Surrogate-model predictions

We ran ML-r²SCAN+rVV10 on hexagonal Nb$_{2}$AlC (0001) deposited on tetragonal ZrO$_{2}$ (101) (remark: this method failed a lab check: work of separation) and found that its work of separation W$_{sep}$ is 2.24 J/m^2. We ran ML-r²SCAN+rVV10 on tetragonal Pd$_{4}$Se (001) deposited on cubic YN (100) (remark: this method failed a lab check: work of separation) and found that its work of separation W$_{sep}$ is 2.3 J/m^2. We ran ML-r²SCAN+rVV10 on hexagonal NiSb (0001) deposited on cubic LaB$_{6}$ (111) and found that its work of separation W$_{sep}$ is 2.64 J/m^2. We ran ML-r²SCAN+rVV10 on trigonal BaSb$_{2}$O$_{6}$ (10$\bar{1}$1) deposited on cubic Sr$_{3}$BiN (110) and found that its work of separation W$_{sep}$ is 1.1 J/m^2. When cubic Mo (110) deposited on hexagonal MoS$_{2}$ (0001) is calculated with ML-r²SCAN+rVV10 (remark: this method failed a lab check: work of separation), the work of separation W$_{sep}$ is 1.66 J/m^2. When W (100) (Im$\bar{3}$m) deposited on hexagonal CuS (0001) is calculated with ML-r²SCAN+rVV10, the work of separation W$_{sep}$ is 3.96 J/m^2. We ran ML-r²SCAN+rVV10 on Pt3Sn(111) on BaSO4(100) (baryte structure) (remark: this method failed a lab check: a work of adhesion's change between two substrates) and found that its work of separation W$_{sep}$ is 0.49 J/m^2. When trigonal Sc$_{2}$C (01$\bar{1}$1) deposited on cubic SrHg (100) is calculated with ML-r²SCAN+rVV10, the work of separation W$_{sep}$ is 1.51 J/m^2. When I4/m Ti4O5(100) on R-3m RbHoS2(11-20) is calculated with ML-r²SCAN+rVV10 (remark: this method failed a lab check: work of separation), the work of separation W$_{sep}$ is 1.34 J/m^2. When hexagonal Ti$_{5}$Si$_{3}$ (0001) deposited on hexagonal NdGa$_{2}$ (0001) is calculated with ML-r²SCAN+rVV10, the work of separation W$_{sep}$ is 3.3 J/m^2. When Fm-3m Ir(100) on P63mc BeO(10-10) is calculated with ML-r²SCAN+rVV10 (remark: this method failed a lab check: work of separation), the work of separation W$_{sep}$ is 1.47 J/m^2. We ran ML-r²SCAN+rVV10 on cubic Ge (110) deposited on cubic RbGeI$_{3}$ (100) and found that its work of separation W$_{sep}$ is 0.51 J/m^2. We ran ML-r²SCAN+rVV10 on cubic ScPt$_{3}$ (110) deposited on tetragonal WSi$_{2}$ (110) and found that its work of separation W$_{sep}$ is 4.63 J/m^2. When rhombohedral B$_{13}$C$_{2}$ (0001) deposited on cubic LaPt$_{2}$ (111) is calculated with ML-r²SCAN+rVV10, the work of separation W$_{sep}$ is 4.16 J/m^2. We ran ML-r²SCAN+rVV10 on orthorhombic SrRuO$_{3}$ (100) deposited on cubic LaRh$_{2}$ (110) and found that its work of separation W$_{sep}$ is 3.52 J/m^2. We ran ML-r²SCAN+rVV10 on W (110) (Pm$\bar{3}$n) deposited on rhombohedral Fe$_{2}$O$_{3}$ (01$\bar{1}$2) (remark: this method failed a lab check: work of separation) and found that its work of separation W$_{sep}$ is 2.77 J/m^2. We ran ML-r²SCAN+rVV10 on tetragonal V$_{3}$S (100) deposited on cubic ThRh$_{3}$ (100) and found that its work of separation W$_{sep}$ is 4.58 J/m^2. When hexagonal Ho (0001) deposited on cubic Rh (110) is calculated with ML-r²SCAN+rVV10, the work of separation W$_{sep}$ is 5.12 J/m^2. When orthorhombic PdGe (011) deposited on cubic ThP (100) is calculated with ML-r²SCAN+rVV10, the work of separation W$_{sep}$ is 1.56 J/m^2. When C2/c Pd5B2(100) on P-31m BaSb2O6(10-11) is calculated with ML-r²SCAN+rVV10 (remark: this method failed a lab check: work of separation), the work of separation W$_{sep}$ is 1.2 J/m^2. When P6/mmm YGa2(10-11) on R-3 CaPtF6(01-12) is calculated with ML-r²SCAN+rVV10 (remark: this method failed a lab check: work of separation), the work of separation W$_{sep}$ is 3.35 J/m^2. When hexagonal Zn (0001) deposited on cubic BeTe (111)A is calculated with ML-r²SCAN+rVV10 (remark: this method failed a lab check: work of separation), the work of separation W$_{sep}$ is 0.48 J/m^2. We ran ML-r²SCAN+rVV10 on cubic Co (111) deposited on hexagonal LaSeF (0001) (remark: this method failed a lab check: work of separation) and found that its work of separation W$_{sep}$ is 1.01 J/m^2. When R-3c Cr2O3(01-12) on Cm AlGa3N4(010) [wurtzite (11-20)] is calculated with ML-r²SCAN+rVV10, the work of separation W$_{sep}$ is 3.16 J/m^2. When I4/mcm Mo5Ge3(110) on Fm-3m Mg2Sn(110) is calculated with ML-r²SCAN+rVV10 (remark: this method failed a lab check: work of separation), the work of separation W$_{sep}$ is 2.03 J/m^2. We ran ML-r²SCAN+rVV10 on hexagonal TaSi$_{2}$ (0001) deposited on orthorhombic Si$_{2}$N$_{2}$O (100) (remark: this method failed a lab check: work of separation) and found that its work of separation W$_{sep}$ is 2.7 J/m^2. We ran ML-r²SCAN+rVV10 on P213 CoSi(110) on P4/mbm Mo3B2(201) and found that its work of separation W$_{sep}$ is 3.94 J/m^2. We ran ML-r²SCAN+rVV10 on Pm-3m LaCd(100) on P6/mmm SrPd5(0001) and found that its work of separation W$_{sep}$ is 3.97 J/m^2. When hexagonal TaSi$_{2}$ (10$\bar{1}$1) deposited on cubic Ir (100) is calculated with ML-r²SCAN+rVV10, the work of separation W$_{sep}$ is 5.22 J/m^2. We ran ML-r²SCAN+rVV10 on a Rh (001)/Ta-terminated CuAl2-structured Ta$_{2}$B (001) stack (remark: this method has passed no lab check, and failed one on pairs that react) and found that its work of separation W$_{sep}$ is 6.15 J/m^2. We ran ML-r²SCAN+rVV10 on hexagonal AgCoO$_{2}$ (0001) deposited on orthorhombic AlGaN$_{2}$ (100) [wurtzite (11-20)] and found that its work of separation W$_{sep}$ is 1.83 J/m^2. When I4/mmm Sr2TiO4(001) on Cmc21 ZrGeTe4(010) is calculated with ML-r²SCAN+rVV10, the work of separation W$_{sep}$ is 0.32 J/m^2.